Q: What does ML-DFT-HSE06 give for ScTaO$_4$ (scandium tantalate) (space group P2/c)?
A: The predicted band-gap energy is 5.89 eV.

Q: What does ML-DFT-HSE06 give for a-Si$_{12.7}$Al$_{11.5}$La$_{9.2}$Mg$_5$O$_{61.5}$ (remark: a learned potential made the glass)?
A: The predicted E$_g$ including tail states is 5.55 eV.

Q: What does ML-DFT-r2SCAN give for HfSi on α-Ga2O3(0001)?
A: The interfacial energy is -2.88 J/m².

Q: What does ML-HSE06 + SOC give for In$_{0.3125}$Ga$_{0.6875}$As$_{0.0625}$Sb$_{0.9375}$/In$_{0.125}$Ga$_{0.875}$As$_{0.125}$Sb$_{0.875}$, (001) orientation, at the in-plane lattice constant of InAs (remark: this method failed a lab check)?
A: The conduction band offset ΔE$_c$ (positive if lower in In$_{0.3125}$Ga$_{0.6875}$As$_{0.0625}$Sb$_{0.9375}$) is -0.02 eV.

Task: estimate the ML-DFT-r2SCAN result for Hf3Zr21InGa7N40 (space group R3m).
Answer: average lattice thermal conductivity κ$_L$ at 300 K without isotope scattering (Boltzmann transport equation, r2SCAN) 9.3 W m⁻¹ K⁻¹

Task: estimate the ML-DFT-r2SCAN result for amorphous P56N44 at 2.800 g/cm³ (remark: a learned potential made the glass).
Answer: static relative permittivity ε$_r$ 11.1

Q: What does ML-DFT-r2SCAN give for LaIr2 on InP(001)?
A: The interfacial energy is -0.12 J/m².

Q: What does ML-DFT-r2SCAN give for TiSi$_2$N$_4$ (space group Fd$\bar{3}$m)?
A: The static dielectric constant κ is 18.9.

Q: What does ML-DFT-r2SCAN give for InCoY$_3$ (space group P$\bar{1}$)?
A: The ω$_p$ is 1.71 eV.

Task: estimate the ML-DFT-r2SCAN result for the (100) surface of RbK2CrGe2Si2 (space group Pnma).
Answer: IP 2.26 eV

Q: What does ML-DFT-r2SCAN give for thallium in copper at 900 K?
A: The GB segregation free energy is -0.72 eV.

Q: What does ML-r²SCAN+rVV10 give for Co$_2$B(101) (I4/mcm) grown on LuNbO$_4$(010) (C2/c) (remark: this method failed a lab check)?
A: The work of separation W$_{sep}$ is 1.19 J/m².